# Values estimated by a neural network for known or invented materials (not calculations)

| Crystal | Space group | Case | Method | Remark | Result |
|---|---|---|---|---|---|
| film of orthorhombic Cr3C2(001) on tetragonal HfO2(101) | - | - | ML-r2SCAN+rVV10 with HSE06 band edges | this method failed a lab check | electron barrier height 2.10 eV |
| a-Ge42Si43Sb15 (at.%) | - | - | an ML model of a learned potential | - | dens. 4.52 g/cm³ |
| La2Se2S(010) slab | #71 | from the bulk band edges | ML-hybrid DFT (HSE06) | - | valence band maximum below the vacuum level 5.62 eV |
| AlGaSb2As4 | #122 | - | ML-r2SCAN+rVV10 | - | B_0 53 GPa |
| amorphous C59B22N19 at 2.751 g/cm³ | - | - | ML-r2SCAN+rVV10 | a learned potential made the glass | formation energy per atom (E_form) 0.11 eV/atom |
| a-(Al2O3)0.361(ZnO)0.531(SiO2)0.109 | - | - | ML-r2SCAN with HSE06's shift | a learned potential made the glass; this method failed a lab check | predicted optical band gap E_g from the Tauc plot 3.98 eV |
| film of rock-salt TbTe(100) on rhombohedral Sb2Te2Se(0001) | - | - | ML-r2SCAN+rVV10 with HSE06 band edges | this method failed a lab check; 4f levels left out | electron barrier height -0.47 eV |
| Rb2MoO4 (dirubidium molybdate) | #12 | O_i defect, in the growth regime where the defect forms most readily | ML-r2SCAN with HSE06 band edges | further charges may be stable | midgap formation energy 2.01 eV |
| RhSn2 on SiGe(001) | - | - | ML-r2SCAN with HSE06 band edges | this method failed a lab check | electron barrier height 0.79 eV |
| BaW(PO4)2 | P-3 | - | ML-DFT (r2SCAN) | - | E_form -2.62 eV/atom |
| Ti5In2B2Se16 | #33 | - | ML-DFT (r2SCAN) | - | B_0 31.1 GPa |
| Tl16FeCo3O12 | C2221 | - | ML-r2SCAN+U, with HSE06's ε∞ | - | static dielectric constant ε_0 28.3 |